1. K3RbNa4Y8F32 [Cc]: ML-DFT-r2SCAN hole effective mass 26 m_0
2. Al4TlIn6As5P6 [P21, #4]: ML-r2SCAN+rVV10 hole effective mass 0.5 m_0
3. yttrium orthoniobate [Pnma, #62]: ML-r2SCAN+rVV10 hole effective mass 2.5 m_0
4. SrCaZn2HgSe5 [I-4m2, #119]: ML-r2SCAN+rVV10 hole effective mass 0.9 m_0
5. Na2BaCaBr6 [Cm, #8]: ML-r2SCAN+rVV10 hole effective mass 2.7 m_0
6. NaBiZrSe4 [Imma, #74]: ML-DFT-r2SCAN hole effective mass 0.6 m_0
7. La3BiFe4O12 [Pm, #6]: ML-r2SCAN+U hole effective mass 1.5 m_0
8. Ti2MgPtGe2 [Pm, #6]: ML-DFT-r2SCAN hole effective mass 1.4 m_0
9. KLiHfSe3 [P21/m, #11]: ML-r2SCAN+rVV10 hole effective mass 0.8 m_0
10. Ba3SrSn2O6 [P-3m1, #164]: ML-DFT-r2SCAN hole effective mass 1.0 m_0
11. LaAgPoS [R-3m]: ML-r2SCAN+rVV10 hole effective mass 0.9 m_0
12. Ba2MnCrO6 [C2/m, #12]: ML-r2SCAN+U hole effective mass 5 m_0
13. MnSnBr4 [C2/m]: ML-r2SCAN+U+rVV10 hole effective mass 1.1 m_0
14. CsRb2BO3 [Pmmn, #59]: ML-DFT-r2SCAN hole effective mass 5 m_0
15. NaCd4AsP2 [R-3m]: ML-DFT-r2SCAN hole effective mass 0.5 m_0
16. K2SnSe2 [I4/mmm, #139]: ML-r2SCAN+rVV10 hole effective mass 0.5 m_0
17. Sr15Ca5P10I4Br6 [P-1, #2]: ML-r2SCAN+rVV10 hole effective mass 4 m_0
18. barium disulfate [P21/c, #14]: ML-DFT-r2SCAN hole effective mass 22 m_0
19. H7C6NO4 [P3m1]: ML-r2SCAN+rVV10 hole effective mass 7 m_0
20. Fe3RuO6 [R3, #146]: ML-r2SCAN+U hole effective mass 4 m_0
21. Na2Sr4Li2Sb3As [P3]: ML-DFT-r2SCAN hole effective mass 0.5 m_0
22. silver gallium diselenide [I-42d, #122]: ML-DFT-r2SCAN hole effective mass 0.6 m_0
23. Ca2SrGa2O6 [I4/mmm, #139]: ML-DFT-r2SCAN hole effective mass 1.1 m_0
24. Ga4SiSb2Se [I-42m, #121]: ML-HSE06 with spin-orbit coupling where it matters, averaged at 300 K, over all directions direction-averaged hole mass from HSE06 0.31 m_0
25. N22H14F2 [P-1, #2]: ML-r2SCAN+rVV10 hole effective mass 14 m_0
26. ScO2H [Pnnm, #58]: ML-DFT-r2SCAN hole effective mass 2.1 m_0
27. Bi2SnTe4 [Cmcm, #63]: ML-r2SCAN+rVV10 hole effective mass 0.28 m_0
28. CaPtBr6 [C2/m, #12]: ML-DFT-r2SCAN hole effective mass 2.3 m_0
29. AsPPt2Au2O12 [P-31c, #163]: ML-DFT-r2SCAN hole effective mass 2.5 m_0
30. Sr2Hf3O8 [C2/m, #12]: ML-DFT-r2SCAN hole effective mass 3 m_0
31. ZrPbF5 [P-1, #2]: ML-r2SCAN+U hole effective mass 5 m_0
32. RbNaB2Cl8 [R-3m, #166]: ML-r2SCAN+rVV10 hole effective mass 6 m_0